Estimates for ideal, clean interfaces

{"formula": "fluorite-type PrH2(110) grown on rhombohedral CaGa2As2(11-20)", "xc": "ML-predicted r2SCAN+rVV10", "remark": "this method failed a lab check: work of separation", "work of separation [J/m²]": 1.2}
{"formula": "NiAl(110) on SrHfO3(001) (orthorhombic perovskite structure)", "xc": "ML-predicted r2SCAN+rVV10", "remark": "this method failed a lab check: a work of adhesion's change between two substrates", "work of separation [J/m²]": 1.4}
{"formula": "Fd-3m Ge(100) on Pa-3 RuTe2(100)", "xc": "ML-predicted r2SCAN+rVV10", "work of separation [J/m²]": 1.4}
{"formula": "trigonal HfTe2(0001) grown on orthorhombic Ag2GeS3(110)", "xc": "ML-predicted r2SCAN+rVV10", "remark": "this method failed a lab check: work of separation", "work of separation [J/m²]": 0.3}